According to ML-r2SCAN, EuNi8Te9Rh (Fm-3m) has a reflectivity (450 nm) of 41 %.
At the ML-r2SCAN level, the lanthanum iridium tin silicide La3Ir9Sn3Si2 (P-62m) shows a reflectivity (450 nm) of 45 %.
At the ML-r2SCAN level, Au5Ga4 intermetallic (Immm) shows a reflectivity (450 nm) of 71 %.
At the ML-r2SCAN level, KAu4Sb2 (R-3m) shows a reflectivity (450 nm) of 51 %.
At the ML-r2SCAN level, the scandium silicide ScSi3 (Cmcm) shows a reflectivity (450 nm) of 55 %.
According to ML-r2SCAN, the zirconium scandium beryllium germanide Zr7ScBe4Ge8 (P6mm) has a reflectivity (450 nm) of 47 %.
According to ML-r2SCAN, the zinc platinum germanide Zn6Pt2Ge (P-1) has a reflectivity (450 nm) of 59 %.
At the ML-r2SCAN level, Ca2Rh3ZnAg4 (P-4m2) shows a reflectivity (450 nm) of 52 %.